Surrogate-model predictions

WB (112) [I4$_1$/amd] on a CsH (100) [Fm$\bar{3}$m] substrate / ML-estimated r2SCAN+rVV10 (remark: this method failed a lab check: work of separation) / work of separation 1.43 J/m²
I-42d CuInTe2(103) on Pna21 ZnCl2(100) / ML-estimated r2SCAN+rVV10 / work of separation 0.49 J/m²
PtSi (100) [Pnma] on a CaHI (001) [P4/nmm] substrate / ML-estimated r2SCAN+rVV10 (remark: this method failed a lab check: work of separation) / work of separation 0.27 J/m²
P6/mmm LaGa2(0001) on I222 Ag2BaSnSe4(010) / ML-estimated r2SCAN+rVV10 (remark: this method failed a lab check: work of separation) / work of separation 2.53 J/m²
CdSe (100) [F$\bar{4}$3m] on a Ba$_2$ZrO$_4$ (001) [I4/mmm] substrate / ML-estimated r2SCAN+rVV10 / work of separation 0.87 J/m²
Cu$_3$Al (021) [Pmmn] on an YSF (0001) [P6$_3$/mmc] substrate / ML-estimated r2SCAN+rVV10 (remark: this method failed a lab check: work of separation) / work of separation 0.67 J/m²
P-62m Pt2Ge(10-10) on Pm-3m TmIn3(111) / ML-estimated r2SCAN+rVV10 / work of separation 2.79 J/m²
Mo$_5$Si$_3$ (100) [I4/mcm] on a BaMg$_2$Bi$_2$ (10$\bar{1}$1) [P$\bar{3}$m1] substrate / ML-estimated r2SCAN+rVV10 (remark: this method failed a lab check: work of separation) / work of separation 1.65 J/m²
MoSi$_2$ (101) [I4/mmm] on an AuI (001) [P4$_2$/ncm] substrate / ML-estimated r2SCAN+rVV10 (remark: this method failed a lab check: work of separation) / work of separation 0.67 J/m²
Cu (100) [Fm$\bar{3}$m] on a RbCl (100) [Fm$\bar{3}$m] substrate / ML-estimated r2SCAN+rVV10 (remark: this method failed a lab check: work of separation) / work of separation 0.36 J/m²
Hf (0001) [P6$_3$/mmc] on a LaRhO$_3$ (110) [Pnma] substrate / ML-estimated r2SCAN+rVV10 (remark: this method failed a lab check: work of separation) / work of separation 5.5 J/m²
Ta$_4$N$_5$ (100) [I4/m] on a RuGa$_2$ (010) [Fddd] substrate / ML-estimated r2SCAN+rVV10 (remark: this method failed a lab check: work of separation) / work of separation 2.39 J/m²
NaNO$_3$ (0001) [R$\bar{3}$c] on a C (111) [Fd$\bar{3}$m] substrate / ML-estimated r2SCAN+rVV10 / work of separation 1.98 J/m²
CoGe (001) [C2/m] on an OsAs$_2$ (010) [Pnnm] substrate / ML-estimated r2SCAN+rVV10 (remark: this method failed a lab check: work of separation) / work of separation 2.72 J/m²
YB$_2$ (10$\bar{1}$1) [P6/mmm] on a Sb$_2$S$_3$ (100) [Pnma] substrate / ML-estimated r2SCAN+rVV10 (remark: this method failed a lab check: work of separation) / work of separation 2.12 J/m²
P-3m1 SiTe2(0001) on R-3m GeSb2Te4(0001) / ML-estimated r2SCAN+rVV10 (remark: this method failed a lab check: work of separation) / work of separation 0.25 J/m²
KZnF$_3$ (100) [Pm$\bar{3}$m] on a La$_2$O$_2$Se (01$\bar{1}$1) [P$\bar{3}$m1] substrate / ML-estimated r2SCAN+rVV10 / work of separation 1.16 J/m²
InGaP$_2$ (100) [P$\bar{4}$m2] [zincblende (110)] on a MgAl$_2$O$_4$ (110) [Fd$\bar{3}$m] substrate / ML-estimated r2SCAN+rVV10 / work of separation 1.15 J/m²
FeCo (110) [Pm$\bar{3}$m] on an InTe (110) [Fm$\bar{3}$m] substrate / ML-estimated r2SCAN+rVV10 / work of separation 2.05 J/m²
NbN (100) [Fm$\bar{3}$m] on a TeO$_3$ (10$\bar{1}$1) [R$\bar{3}$c] substrate / ML-estimated r2SCAN+rVV10 (remark: this method failed a lab check: work of separation) / work of separation 4.9 J/m²
HgIn (11$\bar{2}$0) [R$\bar{3}$m] on a BP (100) [F$\bar{4}$3m] substrate / ML-estimated r2SCAN+rVV10 (remark: this method failed a lab check: work of separation) / work of separation 1.72 J/m²
F-43m CdTe(111)A on P6322 BaAl2O4(0001) / ML-estimated r2SCAN+rVV10 / work of separation 0.76 J/m²
MoTe$_2$ (001) [P2$_1$/m] on a Ta$_4$N$_5$ (100) [I4/m] substrate / ML-estimated r2SCAN+rVV10 / work of separation 0.98 J/m²
LiZn (110) [Fd$\bar{3}$m] on a Ba$_2$ZnN$_2$ (001) [I4/mmm] substrate / ML-estimated r2SCAN+rVV10 (remark: this method failed a lab check: work of separation) / work of separation 0.93 J/m²
Ag (111) [Fm$\bar{3}$m] on a Cu$_3$Ge (001) [Pmmn] substrate / ML-estimated r2SCAN+rVV10 / work of separation 2.18 J/m²
SrHg (100) [Pm$\bar{3}$m] on a TiSi$_2$ (111) [Fddd] substrate / ML-estimated r2SCAN+rVV10 / work of separation 1.93 J/m²
Li (111) [Im$\bar{3}$m] on a LaOCl (001) [P4/nmm] substrate / ML-estimated r2SCAN+rVV10 (remark: this method failed a lab check: work of separation) / work of separation 0.38 J/m²
Fm-3m Co2FeAl(111) on P63/m Nb3Se4(11-20) / ML-estimated r2SCAN+rVV10 / work of separation 2.01 J/m²
GeO$_2$ (10$\bar{1}$1) [P3$_1$21] on a Mg$_3$Nb$_6$O$_{11}$ (10$\bar{1}$0) [P$\bar{3}$m1] substrate / ML-estimated r2SCAN+rVV10 / work of separation 2.54 J/m²
R-3c LaCuO3(11-20) on Fm-3m Al(100) / ML-estimated r2SCAN+rVV10 / work of separation 4.14 J/m²
ScPd$_3$ (110) [Pm$\bar{3}$m] on a CdTe (110) [F$\bar{4}$3m] substrate / ML-estimated r2SCAN+rVV10 (remark: this method failed a lab check: work of separation) / work of separation 1.66 J/m²
Os (10$\bar{1}$1) [P6$_3$/mmc] on a Co$_2$FeSi (100) [Fm$\bar{3}$m] substrate / ML-estimated r2SCAN+rVV10 / work of separation 5.41 J/m²